All results below come from a machine-learned surrogate that estimates what the named method would give; none is a calculation or measurement. Some random noise has been added.

The relaxed separation energy per unit area for the Al(111)/Hf-ended aluminium diboride-type HfB2(0001) junction incorporating 6.7 atoms of Cl per square nanometre (remark: not checked against measurements), according to estimated r2SCAN, is 0.37 J/m2.
For the Lu3Si5/Ge(110) heterointerface hosting a single Ag interstitial (remark: an idealized interface), estimated r2SCAN gives the best-site segregation energy as -1.7 eV.
When Bi occupying one W site adjacent to a vacant S site in monolayer WS2 is treated with estimated HSE06, the neutral-pair binding energy (positive when the pair is more stable than its separate neutral parts) is 1.75 eV.
With exchange and correlation described by estimated r2SCAN+rVV10, the interfacial work of separation for Tl(0001) on ζ-Fe2N-type W2C(111) with F at a coverage of 1.14 ML trapped beneath the film (remark: this method has passed no lab check, and failed one on pairs that react) is 1.07 J/m2.
Our estimated HSE06 estimate of the pair stabilization energy (energy saved by combining two neutral defects into a neutral complex) for the product of W at an interstitial site falling into an empty O lattice site in rhombohedral LaAlO3 is 3.4 eV.
Modelling a single vanadium interstitial at the Si(110) face beneath a layer of Nb (bcc) (remark: an idealized interface) with estimated r2SCAN, one finds that the interface segregation energy (lowest-energy interface site minus semiconductor bulk site) is about -2.1 eV.
The entry for the defect formed when a vacancy on the In sublattice captures the Co_i defect in InGaZnO4 records the estimated HSE06 pair binding energy (neutral charge states, negative if unbound) as 7.3 eV.
